Surrogate-model predictions

* Ta5Si3(101) on a ScPd3(111) substrate: surrogate r2SCAN+rVV10 work of separation 3.8 J/m²
* Mo3Ge(100) on a Ge(111) substrate: surrogate r2SCAN+rVV10 (remark: this method failed a lab check: work of separation) work of separation 3.1 J/m²
* P63mc GaN(10-10) on Fm-3m PbSe(100): surrogate r2SCAN+rVV10 work of separation 0.88 J/m²
* PtAl(111) on a K(110) substrate: surrogate r2SCAN+rVV10 work of separation 1.46 J/m²
* P21/c La2Si2O7(001) on Fd-3m Ge(111): surrogate r2SCAN+rVV10 work of separation 1.08 J/m²
* P-3m1 Sb2Te(0001) on P63/mmc LaSeF(0001): surrogate r2SCAN+rVV10 (remark: this method failed a lab check: work of separation) work of separation 0.38 J/m²
* Al2TiO5(010) on a hexagonal MoTe2(0001) substrate: surrogate r2SCAN+rVV10 work of separation 0.36 J/m²
* CrO2(110) on a TiSi(001) substrate: surrogate r2SCAN+rVV10 work of separation 2.9 J/m²